Task: estimate the ML-r²SCAN+rVV10 result for Ba$_{4}$P$_{2}$O(100) surface (Pbca, No. 61).
Answer: ionization energy 2.13 eV

Task: estimate the ML-r²SCAN with HSE06 band edges result for a thallium-on-cesium antisite defect in CsLi$_{2}$TlTiO$_{4}$ (P1, No. 1) (under the most favorable growth conditions for the defect) (remark: further charges may be stable).
Answer: formation energy (E$_{F}$ = E$_{g}$/2) 0.31 eV

Q: What does ML-HSE06, on the structure from r²SCAN+U give for Rb$_{5}$AuO$_{2}$Te (P4/mmm, No. 123)?
A: The electronic dielectric constant is 3.08.

Task: estimate the ML-r²SCAN+rVV10 result for Ba$_{5}$Ir$_{6}$B$_{6}$ (I4/mmm, No. 139).
Answer: K$_{0}$ 50.7 GPa

Q: What does ML-r²SCAN+rVV10 with HSE06 band edges give for tetragonal MnPd(101)/TiO$_{2}$(110) (P4$_{2}$/mnm) (remark: this method failed a lab check)?
A: The Schottky barrier Φ$_{n}$ is 0.46 eV.

Q: What does ML-r²SCAN with HSE06 band edges give for a substitutional thulium impurity at the calcium site in dicalcium silicide (Pnma, No. 62) (under the most favorable growth conditions for the defect) (remark: further charges may be stable)?
A: The formation energy (E$_{F}$ = E$_{g}$/2) is 0.04 eV.

Q: What does ML-r²SCAN+rVV10 with HSE06 band edges give for Sc(0001) on KMgF3(110) (cubic perovskite structure)?
A: The Schottky barrier Φ$_{n}$ is 2.26 eV.

Task: estimate the ML-r²SCAN result for BaCaNb$_{2}$Tl$_{2}$TeO$_{10}$ (P2, No. 3) (T = 300 K).
Answer: k$_{L}$ (no isotope scattering) 0.86 W m-1 K-1

Task: estimate the ML-r²SCAN+rVV10 result for ZrCd$_{6}$Sn$_{2}$Se$_{4}$S$_{8}$ (Cc, No. 9).
Answer: effective mass (holes) 1.50 m_e

Q: What does ML-HSE give for amorphous Sb15Ge13As20Se52 (remark: a learned potential made the glass)?
A: The estimated bandgap without tail states is 2.01 eV.

Task: estimate the ML-r²SCAN+rVV10 result for amorphous Y$_{31}$Te$_{14}$Se$_{55}$ (remark: a learned potential made the glass).
Answer: elastic modulus 39.9 GPa

Q: What does ML-r²SCAN give for Pb$_{3}$Zn$_{3}$(BO$_{3}$)$_{4}$ (P6$_{3}$/m, No. 176)?
A: The effective mass (holes) is 2.94 m_e.

Q: What does ML-r²SCAN+rVV10 give for PbLa$_{2}$O$_{4}$(100) surface (I$\bar{4}$2d, No. 122)?
A: The specific surface energy is 0.87 J/m2.

Q: What does ML-r²SCAN with HSE06 band edges give for a film of InBi on InGaP$_{2}$(001) (remark: this method failed a lab check)?
A: The Schottky barrier Φ$_{n}$ is 1.06 eV.

Task: estimate the ML-r²SCAN with HSE06's shift result for amorphous Ge71Te16Ti10P3 oxide (remark: a learned potential made the glass; this method failed a lab check).
Answer: estimated optical gap E$_{opt}$ from Tauc extrapolation 4.48 eV

Q: What does ML-r²SCAN+rVV10 give for amorphous Hf50Mo50 oxide (remark: a learned potential made the glass)?
A: The formation energy is -2.94 eV atom⁻¹.

Task: estimate the ML-r²SCAN result for the a-SiO$_{2}$/a-HfO$_{2}$ heterostructure with a ternary oxide interlayer of 50 cation% Pm and 50 cation% Pr (remark: a learned potential made the glass; this method failed a lab check; the HfO2 is largely crystalline).
Answer: ΔV$_{th}$ -0.593 V

Task: estimate the ML-r²SCAN+rVV10 result for the Cd(10$\bar{1}$0)–MoSSe monolayer (Se side down) interface.
Answer: W$_{ad}$ (unrelaxed) 0.43 J/m2

Q: What does ML-r²SCAN+rVV10 give for In$_{2}$Se$_{5}$(001) surface (C2/c, No. 15)?
A: The specific surface energy is 0.16 J/m2.

Q: What does ML-HSE06 + SOC give for the In$_{0.25}$Ga$_{0.75}$As$_{0.25}$Sb$_{0.75}$/CdMgSe (Cd content 50%) heterojunction on InP(001) (remark: this method failed a lab check)?
A: The valence band offset (first layer relative to the second layer) is 1.96 eV.

Q: What does ML-r²SCAN give for ScGeO$_{2}$(BO$_{3}$) (Cc, No. 9)?
A: The average linear thermal expansion coefficient at 300 K is 4.8 ×10⁻⁶ K⁻¹.

Q: What does ML-r²SCAN, quasi-harmonic to first order give for As3In (P63/mmc)?
A: The direction-averaged linear expansion coefficient α$_{L}$(300 K) computed with the r2SCAN functional is 12.5 ×10⁻⁶ K⁻¹.

Q: What does ML-r²SCAN give for Y$_{2}$FeBi$_{4}$ (Amm2, No. 38)?
A: The intraband plasma frequency is 3.17 eV.

Q: What does ML-r²SCAN give for Zr$_{2}$BeAs (P2$_{1}$/m, No. 11)?
A: The estimated band gap is 0.00 eV.

Q: What does ML-r²SCAN+rVV10 give for magnesium hexafluoroantimonate(010) surface (P$\bar{1}$, No. 2)?
A: The specific surface energy is 0.25 J/m2.

Q: What does ML-DD-r²SCANH with spin-orbit coupling give for K$_{2}$Y$_{3}$BO$_{4}$N$_{2}$ (R$\bar{3}$m, No. 166)?
A: The estimated band gap is 5.32 eV.

Task: estimate the ML-HSE result for C$_{22}$H$_{28}$Br$_{2}$N$_{4}$O$_{2}$PtS$_{2}$ (P$\bar{1}$, No. 2).
Answer: estimated band gap 3.30 eV

Q: What does ML-r²SCAN+rVV10 with HSE06 band edges give for tetragonal WO$_{3}$(001)/antifluorite Li$_{2}$O(111), coincidence cell 2?
A: The valence band offset (film relative to the substrate) is -1.55 eV.

Q: What does ML-r²SCAN+U give for BaCa$_{2}$Co$_{2}$BiF$_{13}$ (R3m, No. 160)?
A: The CBM effective mass is 7.3 m_e.

Task: estimate the ML-r²SCAN result for amorphous Ge$_{44}$Si$_{4}$As$_{5}$Te$_{47}$ (remark: a learned potential made the glass).
Answer: ε(0) 27.2

Task: estimate the ML-r²SCAN with HSE06's shift result for amorphous Nb55As24Al21 oxide (remark: a learned potential made the glass; this method failed a lab check).
Answer: estimated optical gap E$_{opt}$ from Tauc extrapolation 4.31 eV

Q: What does ML-r²SCAN give for Zn$_{3}$InGaN$_{4}$ (Pca2$_{1}$, No. 29)?
A: The shear modulus of elasticity is 75 GPa.